Estimated by a model fitted to DFT

| formula | theory | remark | result |
|---|---|---|---|
| AlB2-type YSi2(10-11) on a Hf2Si(101) substrate | surrogate r2SCAN+rVV10 | - | separation work 3 J/m2 |
| Al(001) on Ga2O3(100) (β-gallia structure) | surrogate r2SCAN+rVV10 | this method failed a lab check: a work of adhesion's change between two substrates | ideal work of separation (W_sep) 0.7 J/m2 |
| bcc W(100) on a Bi2Ru2O7(100) substrate | surrogate r2SCAN+rVV10 | - | separation work 4.4 J/m2 |
| Zr5Te4(100) on a Ta2GaC(0001) substrate | surrogate r2SCAN+rVV10 | - | separation work 2.1 J/m2 |
| TaP(001) on a PdSb2(100) substrate | surrogate r2SCAN+rVV10 | - | separation work 3.2 J/m2 |
| film of Be(0001) on W-terminated W2B(001) (CuAl2 structure) | surrogate r2SCAN+rVV10 | this method has passed no lab check, and failed one on pairs that react | ideal work of separation (W_sep) 4.8 J/m2 |
| Hf(10-10) on a Hf2Ge(101) substrate | surrogate r2SCAN+rVV10 | - | separation work 3.5 J/m2 |
| NaF(100) on a Ba3P14(010) substrate | surrogate r2SCAN+rVV10 | - | separation work 0.2 J/m2 |
| HfTe2(0001) on a NiSb2(010) substrate | surrogate r2SCAN+rVV10 | - | separation work 0.4 J/m2 |
| δ-NbN(100) on an AlB2(10-12) substrate | surrogate r2SCAN+rVV10 | - | separation work 2.9 J/m2 |
| film of Ce(111) on B-terminated ReB2(0001) (rhenium diboride structure) | surrogate r2SCAN+rVV10 | this method has passed no lab check, and failed one on pairs that react | ideal work of separation (W_sep) 3.7 J/m2 |
| Fm-3m Co2MnSi(110) on Fm-3m Co2FeAl(100) | surrogate r2SCAN+rVV10 | - | separation work 4.7 J/m2 |
| LiPb(01-12) on a TaB2(10-11) substrate | surrogate r2SCAN+rVV10 | - | separation work 1.5 J/m2 |
| FeSn(10-10) on an Au(110) substrate | surrogate r2SCAN+rVV10 | - | separation work 2.3 J/m2 |
| MoSi2(001) on a Ba2ZrS4(001) substrate | surrogate r2SCAN+rVV10 | this method failed a lab check: work of separation | separation work 0.9 J/m2 |
| LaGa2(10-11) on a WN(10-10) substrate | surrogate r2SCAN+rVV10 | - | separation work 1.8 J/m2 |
| P42/mnm ZnSb2O6(100) on Fm-3m NaF(100) | surrogate r2SCAN+rVV10 | - | separation work 0.3 J/m2 |
| Ta5Si3(101) on a MoGe2(001) substrate | surrogate r2SCAN+rVV10 | - | separation work 3.9 J/m2 |
| film of Pb(001) on Ta2O5(110) (B-type pentoxide structure) | surrogate r2SCAN+rVV10 | this method failed a lab check: a work of adhesion's change between two substrates | ideal work of separation (W_sep) 0.6 J/m2 |
| CaHI(001) on a MgGeAs2(100) substrate | surrogate r2SCAN+rVV10 | - | separation work 0.2 J/m2 |
| TiB2(10-11) on a Bi2O2Se(112) substrate | surrogate r2SCAN+rVV10 | this method failed a lab check: work of separation | separation work 1.5 J/m2 |
| P-6m2 WC(11-20) on I4/mmm Ba2ZnN2(001) | surrogate r2SCAN+rVV10 | this method failed a lab check: work of separation | separation work 1.8 J/m2 |
| P21/m ZrSe3(001) on Fm-3m CaF2(110) | surrogate r2SCAN+rVV10 | - | separation work 0.3 J/m2 |
| Fm-3m Ir(110) on Cmce P(010) | surrogate r2SCAN+rVV10 | this method failed a lab check: work of separation | separation work 3.8 J/m2 |